Neural-network predictions for materials that may not exist (not simulated directly)

We ran ML-r2SCAN with HSE06 band edges on a V_Ag center in Ag2ZnGeS4 (space group I-4) (Δμ at the growth limit of lowest defect ΔHf) (remark: further charges may be stable) and found that its formation energy with Fermi level in mid gap is 0.16 eV.
When a V_Ti center in SrCaTi2S6 (space group P1) (Δμ at the growth limit of lowest defect ΔHf) is calculated with ML-r2SCAN with HSE06 band edges (remark: further charges may be stable), the formation energy with Fermi level in mid gap is 1.81 eV.
We ran an ML model of the study of a defect (r2SCAN, against HSE06's band edges) on a F_i center in Hf7SiO16 (space group P1) (remark: further charges may be stable) and found that its defect's formation energy in mid-gap, under the growth that favours it is 0.27 eV.
When Nd vacancy in NdCuW2O8 (space group P-1) (in the growth that favours it most) is calculated with ML-r2SCAN with HSE06 band edges (remark: further charges may be stable), the formation energy with Fermi level in mid gap is 0.48 eV.
We ran ML-r2SCAN with HSE06 band edges on a Ge_B center in boron arsenate (space group I-4) (Δμ at the growth limit of lowest defect ΔHf) (remark: further charges may be stable) and found that its formation energy with Fermi level in mid gap is 1.24 eV.
We ran ML-r2SCAN with HSE06 band edges on a V_As center in CuAs2 (space group P21/c) (Δμ at the growth limit of lowest defect ΔHf) (remark: further charges may be stable) and found that its formation energy with Fermi level in mid gap is 1.69 eV.
When Na on Sc's site in YSc3O6 (space group P21/m) is calculated with an ML model of the study of a defect (r2SCAN, against HSE06's band edges) (remark: further charges may be stable), the defect's formation energy in mid-gap, under the growth that favours it is 0.32 eV.
We ran an ML model of the study of a defect (r2SCAN+rVV10, against HSE06's band edges) on interstitial H in Rb3Li3Sb2 (space group R-3m) (remark: further charges may be stable) and found that its defect's formation energy in mid-gap, under the growth that favours it is 1.08 eV.
When a P_W center in Cu6SnWS8 (space group F-43m) (Δμ at the growth limit of lowest defect ΔHf) is calculated with ML-r2SCAN with HSE06 band edges (remark: further charges may be stable), the formation energy with Fermi level in mid gap is 0.61 eV.
When Y on Ag's site in TlAg3S2 (space group P-3m1) (in the growth that favours it most) is calculated with ML-r2SCAN with HSE06 band edges (remark: further charges may be stable), the formation energy with Fermi level in mid gap is 2.12 eV.
We ran ML-r2SCAN with HSE06 band edges on a V_Li center in Li3BSe3 (space group Pnma) (Δμ at the growth limit of lowest defect ΔHf) (remark: further charges may be stable) and found that its formation energy with Fermi level in mid gap is 0.18 eV.
When a Sr_i center in SrSn4O9 (space group P321) (Δμ at the growth limit of lowest defect ΔHf) is calculated with ML-r2SCAN with HSE06 band edges (remark: further charges may be stable), the formation energy with Fermi level in mid gap is -0.92 eV.
We ran ML-r2SCAN with HSE06 band edges on a Dy_Ca center in CaGe2O5 (space group P-1) (Δμ at the growth limit of lowest defect ΔHf) (remark: further charges may be stable) and found that its formation energy with Fermi level in mid gap is -0.62 eV.
When a Mg_Y center in Y4Si2O7S3 (space group I41/amd) (Δμ at the growth limit of lowest defect ΔHf) is calculated with ML-r2SCAN with HSE06 band edges (remark: further charges may be stable), the formation energy with Fermi level in mid gap is 0.42 eV.
We ran an ML model of the study of a defect (r2SCAN, against HSE06's band edges) on interstitial H in Sr2HfZrZn2O8 (space group P212121) (remark: further charges may be stable) and found that its defect's formation energy in mid-gap, under the growth that favours it is 0.65 eV.
We ran ML-r2SCAN with HSE06 band edges on an Au_O center in MgZnO2 (space group Pmc21) (Δμ at the growth limit of lowest defect ΔHf) (remark: further charges may be stable) and found that its formation energy with Fermi level in mid gap is 3.20 eV.